Neural-network predictions for real and hypothetical materials (not calculations):

Crystal & Symmetry & Case & Method & Remark & Result \\
\hline
non-crystalline N-Si-B-Te (16 at.% Si, 12 at.% B and 6 at.% Te, balance N) & - & - & ML-r2SCAN & a learned potential made the glass & volumetric mass density 3.6 g/cm³ \\
Ta2NaCsO6 & Fm-3m, no. 225 & - & ML-DD-RSH-CAM with spin-orbit coupling & - & estimated band-gap energy 4.4 eV \\
hexagonal MoN(10-10)/L12 VRh3(100) stack & - & - & ML-r²SCAN+rVV10 & this method failed a lab check & interfacial work of separation 4.6 J/m² \\
Ca5BaO6 & C2/m, no. 12 & Ca_i center, under the most favorable growth conditions for the defect & ML-r²SCAN with HSE06 band edges & further charges may be stable & defect formation enthalpy with the Fermi energy at midgap 2.6 eV \\